Estimates, from a fitted model

For each compound: ML-estimated refraction index; ML-estimated melting point [K]
Ca0.98Fe0.01Sn0.9603Zr0.0097Sc0.04Sm2O6 = 2.00 2288
KLa(TeO4)2 = 1.83 1476
IrSi4O4 = 2.47 1555
CoSr3Se4O12 = 1.78 1120
KSc(SiTe3)2 = 3.08 1019
Cs2Cr3Sb4Pb2O18 = 2.02 1618
monoclinic Tb4Te3Se4 (space group C2/m) = 3.46 1681
NaGaGeO4 = 1.62 1346
(NH4)2PdCl6 = 1.77 415
Rb2KGaF6 = 1.40 1236
Ba2MgP2(H2O5)2 = 1.66 1093
K3LiSe2O8 = 1.54 936
Ir6F6 = 2.55 1202
K4CdBr6 = 1.64 814
Li2H10RuO8 = 1.69 628
SeTe2 = 4.69 655
ScIN = 2.55 1378
RbNaH4S2N2O6 = 1.50 629
Rb2CdH4Cl4O2 = 1.58 596
EuFe(SiO3)2 = 1.83 1600
orthorhombic GdNi0.97Zn0.03H3SO7 (space group Pnma) = 1.71 1045
SnPt6Se10 = 4.02 1203
AlKSe4Sn = 2.28 1000
SrFBiSe2 = 3.18 1244
Nd1.93Sr0.07ZnO4 = 2.10 1917
DyOF = 1.80 2429
Cs2Sr2Cr3O12 = 1.83 1182
CsZnCl3 = 1.62 635
Ho2MnCuO6 = 2.49 1817
K4La3F13 = 1.46 1214
CoPbCl4 = 1.95 736
As2HNF4 = 1.55 358